compound	functional	n-type Schottky barrier height [eV]
Rh(001)/BeAl₂O₄(100) (olivine structure)	ML-r²SCAN+rVV10 with HSE06 band edges	5.41
Sb(0001)/LaGaO₃(100) (orthorhombic perovskite structure)	ML-r²SCAN+rVV10 with HSE06 band edges	2.23
Sb(0001)/MgAl₂O₄(001) (spinel structure)	ML-r²SCAN+rVV10 with HSE06 band edges	3.76
Ag(111)/Bi₂O₃(1̄01) (bismite structure)	ML-r²SCAN+rVV10 with HSE06 band edges	1.54
TiN(001) on Sc2Si2O7(111) (thortveitite structure)	ML-r²SCAN+rVV10 with HSE06 band edges	1.38
Pt₃Sn(111)/Ta₂O₅(110) (B-type pentoxide structure)	ML-r²SCAN+rVV10 with HSE06 band edges	2.31
Pd(111) on ThO2(111) (fluorite structure)	ML-r²SCAN+rVV10 with HSE06 band edges	3.15
Be(0001) on Mg-ended KMgF3(001) (cubic perovskite structure)	ML-r²SCAN+rVV10 with HSE06 band edges	5.60
Fe(110) on HfO2(101) (tetragonal zirconia structure)	ML-r²SCAN+rVV10 with HSE06 band edges	2.25
Cd(0001)/Sc₂Si₂O₇(111) (thortveitite structure)	ML-r²SCAN+rVV10 with HSE06 band edges	1.92
Ir(111)/LiNbO₃(112̄0) (lithium niobate structure)	ML-r²SCAN+rVV10 with HSE06 band edges	1.45
Ag(001)/Y₂Si₂O₇(110) (thortveitite structure)	ML-r²SCAN+rVV10 with HSE06 band edges	2.53
Cu(111)/SiO₂(101) (α-cristobalite structure)	ML-r²SCAN+rVV10 with HSE06 band edges	3.90
NiAl(110)/TiO₂(110) (brookite structure)	ML-r²SCAN+rVV10 with HSE06 band edges	0.31
Al(001)/Sc₂Si₂O₇(110) (thortveitite structure)	ML-r²SCAN+rVV10 with HSE06 band edges	1.38
CuZn(110)/Ca-terminated CaTiO₃(010) (orthorhombic perovskite structure)	ML-r²SCAN+rVV10 with HSE06 band edges	1.09
Cd(0001) on La2SiO5(100) (X1 oxyorthosilicate structure)	ML-r²SCAN+rVV10 with HSE06 band edges	2.55
Cu(001) on SrMoO4(001) (scheelite structure)	ML-r²SCAN+rVV10 with HSE06 band edges	0.80
Na(110)/Ta₃N₅(011) (pseudobrookite structure)	ML-r²SCAN+rVV10 with HSE06 band edges	-0.17
La(111)/Y₂SiO₅(1̄11) (X2 oxyorthosilicate structure)	ML-r²SCAN+rVV10 with HSE06 band edges	1.80
CoAl(110)/HfSiO₄(100) (zircon structure)	ML-r²SCAN+rVV10 with HSE06 band edges	2.63
Ta(110)/Si₃N₄(101̄0) (α-silicon nitride structure)	ML-r²SCAN+rVV10 with HSE06 band edges	3.43
Re(0001)/WO₃(1̄01) (monoclinic tungsten trioxide structure)	ML-r²SCAN+rVV10 with HSE06 band edges	0.04
Bi(0001) on LiYF4(112) (scheelite structure)	ML-r²SCAN+rVV10 with HSE06 band edges	4.07
Cu3Au(111) on MgSiN2(100) (β-NaFeO2 structure)	ML-r²SCAN+rVV10 with HSE06 band edges	3.42
Pb(111)/LaAlO₃(101̄0) (rhombohedral perovskite structure)	ML-r²SCAN+rVV10 with HSE06 band edges	1.59
Re(0001)/ThO₂(111) (fluorite structure)	ML-r²SCAN+rVV10 with HSE06 band edges	2.26
Sn(100)/BP(110) (zinc blende structure)	ML-r²SCAN+rVV10 with HSE06 band edges	1.33
Re(0001)/NaF(110) (rock salt structure)	ML-r²SCAN+rVV10 with HSE06 band edges	3.28
Ir(001)/BeO(112̄0) (wurtzite structure)	ML-r²SCAN+rVV10 with HSE06 band edges	5.68
Sb(0001)/BaO-terminated BaZrO₃(001) (cubic perovskite structure)	ML-r²SCAN+rVV10 with HSE06 band edges	3.09
Ni(111)/BaSO₄(100) (baryte structure)	ML-r²SCAN+rVV10 with HSE06 band edges	3.33